These calculated values have been blurred a little, so none is exact

| crystal | symmetry | system | functional | remark | result |
|---|---|---|---|---|---|
| monoclinic HfO2 | P21/c | vacancy of Hf next to interstitial Li | approximate HSE06 | the atom fills the vacancy | ε(−3/−1) − Ev 1.6 eV |
| β-Ga2O3 | C2/m | Sn on Ga's site next to Zr on Ga's site | approximate HSE06 | at or just beyond a band edge in HSE06 | ε(0/+2) − Ev 3.97 eV |